Machine-learning estimates, not calculations

cubic RuAl(100)/cubic ZnS(110) by surrogate r2SCAN+rVV10 (remark: this method failed a lab check: work of separation) → work of separation (WoS) 2.7 J/m^2
cubic Ti$_{2}$C(110)/orthorhombic SnS(100) by surrogate r2SCAN+rVV10 (remark: this method failed a lab check: work of separation) → work of separation (WoS) 2.5 J/m^2
orthorhombic NiSi(011)/cubic ScPt$_{3}$(100) by surrogate r2SCAN+rVV10 → work of separation (WoS) 4.1 J/m^2
cubic MgAg(100)/cubic LiZn(100) by surrogate r2SCAN+rVV10 → work of separation (WoS) 1.8 J/m^2
Pm-3m Pd3Sn(100) on P6/mmm LaCu2(10-11) by surrogate r2SCAN+rVV10 → work of separation (WoS) 3.3 J/m^2
P63/mmc Cr2AlC(0001) on Pnma Cr3C(010) by surrogate r2SCAN+rVV10 → work of separation (WoS) 6 J/m^2
cubic LiZn(111)/tetragonal PbTiO$_{3}$(100) by surrogate r2SCAN+rVV10 (remark: this method failed a lab check: work of separation) → work of separation (WoS) 1.6 J/m^2
cubic LuMg(100)/cubic La$_{2}$Hf$_{2}$O$_{7}$(110) by surrogate r2SCAN+rVV10 (remark: this method failed a lab check: work of separation) → work of separation (WoS) 1.6 J/m^2
tetragonal TiAlN$_{2}$(001) [rock salt (100)]/cubic SrHg(111) by surrogate r2SCAN+rVV10 → work of separation (WoS) 1.2 J/m^2
α-V$_{3}$S(110)/cubic GaN(110) by surrogate r2SCAN+rVV10 (remark: this method failed a lab check: work of separation) → work of separation (WoS) 2.5 J/m^2
monoclinic Ni$_{3}$Sn$_{4}$(100)/rock-salt LuN(100) by surrogate r2SCAN+rVV10 (remark: this method failed a lab check: work of separation) → work of separation (WoS) 1.9 J/m^2
rhombohedral MoS$_{2}$(0001)/hexagonal SrAs(10$\bar{1}$0) by surrogate r2SCAN+rVV10 → work of separation (WoS) 0.7 J/m^2
cubic TiN(100)/tetragonal TiAl(110) by surrogate r2SCAN+rVV10 → work of separation (WoS) 2 J/m^2
Pm-3m ZrIr3(111) on Pm-3m RuAl(111) by surrogate r2SCAN+rVV10 → work of separation (WoS) 4.6 J/m^2
monoclinic Nb$_{6}$C$_{5}$(110)/CsCl-type HoHg(100) by surrogate r2SCAN+rVV10 → work of separation (WoS) 3.5 J/m^2
P63/mcm Ti5Si3(10-10) on Pbam Ti9Se2(010) by surrogate r2SCAN+rVV10 → work of separation (WoS) 3.2 J/m^2
cubic TbHg(100)/cubic TiPtGe(100) by surrogate r2SCAN+rVV10 (remark: this method failed a lab check: work of separation) → work of separation (WoS) 2.9 J/m^2
hexagonal ZrB$_{2}$(10$\bar{1}$1)/hexagonal YCu$_{5}$(11$\bar{2}$1) by surrogate r2SCAN+rVV10 → work of separation (WoS) 3.2 J/m^2
Pm-3m LaMg(110) on Fm-3m Rb2PtCl6(110) by surrogate r2SCAN+rVV10 (remark: this method failed a lab check: work of separation) → work of separation (WoS) 2.3 J/m^2
SiO$_{2}$(001) [P4$_{1}$2$_{1}$2]/rhombohedral UO$_{2}$F$_{2}$(0001) by surrogate r2SCAN+rVV10 → work of separation (WoS) 1.2 J/m^2
I41/amd YSi2(001) on Pm-3m ScPd3(111) by surrogate r2SCAN+rVV10 → work of separation (WoS) 3 J/m^2
fcc Ag(110)/β-Mo$_{2}$N(101) by surrogate r2SCAN+rVV10 → work of separation (WoS) 2.7 J/m^2
hexagonal Nb$_{2}$AlC(0001)/cubic AlP(100) by surrogate r2SCAN+rVV10 (remark: this method failed a lab check: work of separation) → work of separation (WoS) 3.2 J/m^2
cubic ScPt(111)/cubic ZrO$_{2}$(111) by surrogate r2SCAN+rVV10 (remark: this method failed a lab check: work of separation) → work of separation (WoS) 1.4 J/m^2